Neither calculated nor measured, every value below is a machine-learned model's estimate of what the named method would find. Some random noise has been added.

Our ML-predicted HSE06 estimate of the capture energy (drop in energy on adding one neutral interstitial to the neutral cluster) for the Na_i defect added to a cluster of three Se substituted next to a vacancy in Ge is 2.0 eV.
If ML-predicted HSE06 is used for Si (Fd-3m) containing Br on a host lattice site and O at an interstitial site as nearest neighbours, the resulting pairing energy (isolated neutral defects minus neutral pair, positive if bound) is about 1.5 eV.
When Si containing an extra W atom between lattice sites and a single La atom replacing Si as nearest neighbours is treated with ML-predicted HSE06, the pair dissociation energy (energy needed to split the neutral pair into isolated neutral defects) is 2.72 eV.
The ML-predicted HSE06 result for the neutral complex binding energy of the first-neighbour pair formed by N on the Si sublattice and interstitial Pd in SiGe, ordered as zinc blende (the real alloy is random) is 1.1 eV.
We report the ML-predicted HSE06 neutral binding energy (referenced to the two isolated neutral defects, positive if pairing is favoured) for the Ru interstitial directly beside a single Hf interstitial in SiGe (F-43m) as 1.2 eV.
Going by ML-predicted HSE06, the incremental interstitial binding energy for an extra S atom between lattice sites trapped by a single Be4V defect in germanium (remark: all defects neutral) should be 5.9 eV.
For a system consisting of substitutional Pd on the Ge site and W at a site normally held by Si side by side in SiGe, the ML-predicted HSE06 neutral-state binding energy is 0.6 eV.
In this work, the interstitial detachment energy (cost of moving the added interstitial far from the cluster, all species neutral) for the defect in germanium made by adding the Ti interstitial to the vacancy-dopant cluster Ga4V at the ML-predicted HSE06 level is about 2.3 eV.
For a dopant-vacancy complex of composition As2Sb2V in Si (remark: all defects neutral), the ML-predicted HSE06 cumulative binding energy is 6.1 eV.
Note on germanium with the Cr-on-Ge substitution sitting right next to B substituting for Ge: defect binding energy (pair and separate parts all uncharged, positive means bound) with ML-predicted HSE06 is 0.32 eV.
When a single Hf interstitial held at a vacancy decorated with one Sn on adjacent substitutional sites in germanium (remark: all defects neutral) is treated with ML-predicted HSE06, the incremental interstitial binding energy is 2.97 eV.
At the ML-predicted HSE06 level, the pair dissociation energy (energy needed to split the neutral pair into isolated neutral defects) for a complex of a vacancy on the Si sublattice and substitutional Sc on the Si site at nearest-neighbour separation in SiGe is 2.68 eV.
Going by ML-predicted HSE06, the trap binding energy (last interstitial only, all species neutral, positive if trapped) for an interstitial Hf atom held at a complex of one vacancy and one B on adjoining lattice sites in Ge should be 4.3 eV.
Question: For a complex of the Ge_Si substitutional defect and the Ta interstitial at nearest-neighbour separation in Si (Fd-3m), what is the neutral complex binding energy in ML-predicted HSE06? Answer: about 0.1 eV.
For reference, the ML-predicted HSE06 binding energy (drop in energy from two distant neutral defects to one neutral pair) for interstitial Pt next to one Ru atom in an interstitial position in SiGe, ordered as zinc blende (the real alloy is random) is 1.18 eV.
